Machine-learning estimates, not calculations

At the surrogate DFT-HSE06 level, the Zr-Mg pair (ZrAl–MgAl) in θ-Al2O3 (remark: shallow levels aren't counted) shows an ε(0/1+) − Ev of 0.17 eV.
At the estimated DFT-HSE06 level, Ag on Si's site next to N on O's site in Si2N2O in Cmc21 (remark: shallow levels aren't counted) shows an ε(3-/2-) − Ev of 4.01 eV.
At the estimated DFT-HSE06 level, the Ge-F pair (GeIn–FAs) in CuAu-type InGaAs2 (chemically ordered alloy) (remark: shallow levels aren't counted) shows an ε(1-/1+) − Ev of 0.59 eV.
At the ML-estimated DFT-HSE06 level, the Cu-vacancy pair (Cu_i–Vac_O) in quartz (SiO2) in No. 154 (remark: shallow levels aren't counted) shows an ε(1-/0) − Ev of 6.13 eV.